Properties predicted by machine learning for materials that may not exist (not simulated directly):

## amorphous SiAlON (22.3 at.% Si, 16.2 at.% Al, 46.7 at.% O and 14.8 at.% N)
ML-HSE06 results
remark: a learned potential made the glass
predicted gap with tail states: 4.67 eV

## amorphous titanium tantalum strontium silicon oxide (Ti0.36Ta0.31Sr0.25Si0.08O1.905)
ML-HSE06 results
remark: a learned potential made the glass
predicted gap with tail states: 4.46 eV

## amorphous silicon aluminum titanium oxide (Si0.69Al0.24Ti0.07O1.88)
ML-HSE06 results
remark: a learned potential made the glass
predicted gap with tail states: 4.72 eV

## amorphous Si59Pa36Y5 oxynitride with 36% N
ML-r²SCAN results
remark: a learned potential made the glass
predicted gap with tail states: 2.35 eV

## amorphous S-Sb-Se-Ga (19 at.% Sb, 13 at.% Se and 9 at.% Ga, balance S)
ML-r2SCAN+D3 results
remark: a learned potential made the glass
predicted gap without tail states: 1.30 eV

## amorphous As26Si23Se37S14
ML-HSE06 results
remark: a learned potential made the glass
predicted gap without tail states: 2.58 eV

## amorphous As-Te-Ge (34 at.% Te and 25 at.% Ge, balance As)
ML-r2SCAN+D3 results
remark: a learned potential made the glass
predicted gap without tail states: 1.07 eV

## amorphous Se-Ge-Si (30 at.% Ge and 13 at.% Si, balance Se)
ML-r2SCAN+D3 results
remark: a learned potential made the glass
predicted gap without tail states: 1.79 eV

## amorphous S-As-Sb-Si (25 at.% As, 19 at.% Sb and 12 at.% Si, balance S)
ML-HSE06 results
remark: a learned potential made the glass
predicted gap without tail states: 2.16 eV

## amorphous Ge oxynitride with 19% N
ML-r²SCAN results
remark: a learned potential made the glass
predicted gap with tail states: 2.74 eV

## amorphous Se-Ge-As (37 at.% Ge and 6 at.% As, balance Se)
ML-r2SCAN+D3 results
remark: a learned potential made the glass
predicted gap without tail states: 1.57 eV

## amorphous As-Se-S-Si (29 at.% Se, 28 at.% S and 10 at.% Si, balance As)
ML-r2SCAN+D3 results
remark: a learned potential made the glass
predicted gap without tail states: 2.00 eV